Approximate values from a learned model for known or invented materials (not calculations):

TaW2B2 (I4/mmm), (110) surface by ML-r2SCAN -> E_vac − EF 4.64 eV
I-42d CuBSe2(101) on Im-3m Cr(100) by ML-r2SCAN+rVV10 (remark: this method failed a lab check) -> work of separation 2.01 J m⁻²